Surrogate-model predictions

hexagonal Ru(10-11)/orthorhombic CrSBr(001) stack / surrogate r2SCAN+rVV10 (remark: this method failed a lab check: work of separation) / work of separation: 0.6 J/m2
rhombohedral CdCN2(01-12)/cubic BeS(100) stack / surrogate r2SCAN+rVV10 / work of separation: 1.1 J/m2
Pm-3m CoGa(110) on I4/mmm ZrAl3(001) / surrogate r2SCAN+rVV10 / work of separation: 3.2 J/m2
I4/mcm Ta5Ge3(101) on Pm-3m LaPd3(111) / surrogate r2SCAN+rVV10 / work of separation: 3 J/m2
pyroxene-type BiGaO3(010)/cubic AlP(110) stack / surrogate r2SCAN+rVV10 / work of separation: 0.7 J/m2
α-Ta(100)/hexagonal Cr2AlC(0001) stack / surrogate r2SCAN+rVV10 / work of separation: 4.8 J/m2
half-Heusler LiZnN(110)/cubic LaN(100) stack / surrogate r2SCAN+rVV10 / work of separation: 1.2 J/m2
orthorhombic Ru2Si(001)/orthorhombic NiGe(101) stack / surrogate r2SCAN+rVV10 / work of separation: 3.4 J/m2
cubic ScAl3(100)/α-Mg3Sb2(10-11) stack / surrogate r2SCAN+rVV10 (remark: this method failed a lab check: work of separation) / work of separation: 0.9 J/m2
tetragonal CoPt(100)/tetragonal TiAl(110) stack / surrogate r2SCAN+rVV10 / work of separation: 4.8 J/m2
CsCl-type PrHg(100)/NaCl-type ErAs(100) stack / surrogate r2SCAN+rVV10 / work of separation: 1.7 J/m2
CrB-type NiB(010)/β-W(111) stack / surrogate r2SCAN+rVV10 / work of separation: 4.7 J/m2
AuCu3-type TmIn3(100)/cubic Ir(111) stack / surrogate r2SCAN+rVV10 / work of separation: 3.8 J/m2
hexagonal Ru2B3(10-12)/tetragonal SnO2(101) stack / surrogate r2SCAN+rVV10 (remark: this method failed a lab check: work of separation) / work of separation: 2.7 J/m2
CsCl-type NdZn(100)/β-W(111) stack / surrogate r2SCAN+rVV10 / work of separation: 3.9 J/m2
tetragonal Cu2HgGeS4(001)/tetragonal KN3(112) stack / surrogate r2SCAN+rVV10 / work of separation: 0.5 J/m2
tetragonal CuAl2(211)/face-centered cubic Ni(100) stack / surrogate r2SCAN+rVV10 / work of separation: 4.6 J/m2
cubic TaIr3(111)/trigonal Ta2C(0001) stack / surrogate r2SCAN+rVV10 / work of separation: 6.1 J/m2
TiSi2(010) (Fddd)/hexagonal CdSe(0001)A stack / surrogate r2SCAN+rVV10 (remark: this method failed a lab check: work of separation) / work of separation: 1.1 J/m2
I41/amd YSi2(001) on Pm-3m LaPb3(110) / surrogate r2SCAN+rVV10 / work of separation: 1.5 J/m2
cubic RuAl(100)/spinel ZnRh2O4(100) stack / surrogate r2SCAN+rVV10 (remark: this method failed a lab check: work of separation) / work of separation: 3.6 J/m2
trigonal MgAl2C2(0001)/trigonal TiS2(0001) stack / surrogate r2SCAN+rVV10 / work of separation: 1.4 J/m2
tetragonal Sr3Ti2O7(001)/tetragonal AlInP2(112) [zincblende (110)] stack / surrogate r2SCAN+rVV10 / work of separation: 0.8 J/m2
Ce(111) in contact with MoN-terminated MoN(11−20) / surrogate r2SCAN+rVV10 (remark: this method has passed no lab check, and failed one on pairs that react) / work of separation: 3.5 J/m2
P63/mmc Lu(0001) on P6/mmm YSi2(11-20) / surrogate r2SCAN+rVV10 / work of separation: 2.5 J/m2
I41/amd BaCu2O2(001) on I4/mmm K2MgH4(001) / surrogate r2SCAN+rVV10 / work of separation: 1.2 J/m2
orthorhombic CuTe(001)/D022 NbGa3(101) stack / surrogate r2SCAN+rVV10 / work of separation: 0.9 J/m2
bcc Na(100)/tetragonal CoPt(001) stack / surrogate r2SCAN+rVV10 / work of separation: 2 J/m2
C40 TaGe2(10-10)/cubic TbHg(100) stack / surrogate r2SCAN+rVV10 / work of separation: 3.1 J/m2
hexagonal Be(10-10)/rock-salt KF(100) stack / surrogate r2SCAN+rVV10 (remark: this method failed a lab check: work of separation) / work of separation: 0.6 J/m2
Im-3m Na(110) on Pnma FeB(110) / surrogate r2SCAN+rVV10 / work of separation: 1.3 J/m2
cubic VH2(111)/cubic YB12(111) stack / surrogate r2SCAN+rVV10 / work of separation: 4.9 J/m2